{"compound": "VTe3", "space_group": "Cmcm, No. 63", "method": "ML-PBEsol with spin–orbit coupling", "resistivity at 300 K [μΩ cm]": 69}